Rough figures, taken from calculations and perturbed at random.

Approximate HSE | the La<sub>Hf</sub>-N<sub>O</sub> complex in HfSiO<sub>4</sub> (I4<sub>1</sub>/amd, No. 141) | association energy (neutral defects, isolated defects minus complex) | about 1.58 eV
At the approximate r²SCAN level, the minimum segregation energy for Mg in hcp Co at 800 K is -0.6 eV.
The lowest calculated energy vs. the NN pair (charge 0, separation 5.45 Å) for the Te<sub>Si</sub>-Zn<sub>Si</sub> complex in diamond cubic Si, according to approximate r²SCAN, is about 1.29 eV.
In the approximate r²SCAN description of migration of the Au interstitial in bulk 2H-WS<sub>2</sub> (P6<sub>3</sub>/mmc, No. 194, 1+ charge state) (remark: r2SCAN's barrier changed by -0.10 eV from the smaller supercell to the larger, so it may not be converged in the cell's size), the migration energy barrier E<sub>m</sub> parallel to the (0 0 1) plane is 0.48 eV.
The approximate HSE number for the association energy ((Mg<sub>Cu</sub>-Zn<sub>Cu</sub>)<sup>0</sup> from Mg<sub>Cu</sub><sup>0</sup> + Zn<sub>Cu</sub><sup>0</sup>, isolated defects minus complex) of the Mg<sub>Cu</sub>-Zn<sub>Cu</sub> complex in Cu<sub>2</sub>O (Pn-3m, No. 224) (remark: the host may rearrange around Mg_Cu–Zn_Cu(0)) is about 1.73 eV.
Q: What is the approximate r²SCAN lowest calculated energy vs. the NN pair (charge +1, separation 4.31 Å) for the Zn<sub>In</sub>-V<sub>O</sub> complex in bixbyite In<sub>2</sub>O<sub>3</sub> (Ia-3, No. 206)? A: about 0.7 eV.
Evaluating the vacancy formation energy E<sub>f</sub> for Ir-vacancy-assisted migration of Ir-site Re in fcc Ir (Fm-3m, No. 225) with approximate r²SCAN gives 1.43 eV.
Question: For interfacial Fe occupying Al or Ga lattice sites in the Al<sub>0.25</sub>Ga<sub>0.75</sub>As/GaAs(001) heterostructure (1.56 × 10¹⁴ atoms per square centimeter), what is the interfacial segregation energy relative to bulk GaAs in approximate r²SCAN? Answer: about 0.1 eV.
Evaluating the valence band discontinuity ΔE<sub>v</sub> (positive if higher in MoTe<sub>2</sub>) for monolayer WTeSe stacked on monolayer MoTe<sub>2</sub> (remark: this method failed a lab check: barrier for holes) with approximate r²SCAN+rVV10 with HSE06 band edges gives -0.32 eV.
Approximate r²SCAN | the a-Al<sub>2</sub>O<sub>3</sub>/Ru<sub>3</sub>Cr interface (remark: a learned potential made the glass) | unrelaxed work of separation | about 1.49 J m⁻²
Checked the approximate HSE association energy (neutral defects, isolated defects minus complex) for Hf on Al's site next to Mg on Al's site in θ-Al2O3 (C2/m) and got about 5.22 eV.
The approximate r²SCAN+rVV10 with HSE06 band edges result for the E<sub>F</sub> − E<sub>v</sub> at the interface of ML MoTe<sub>2</sub> supported on Zr(0001) (remark: this method failed a lab check: a barrier's change between two contacts, against spectra) is about 1.10 eV.
For the interface between In<sub>0.25</sub>Ga<sub>0.75</sub>As and the GaAs(001) substrate, the valence band discontinuity ΔE<sub>v</sub> (positive if higher in In<sub>0.25</sub>Ga<sub>0.75</sub>As) at the approximate r²SCAN level of theory is 0.13 eV.
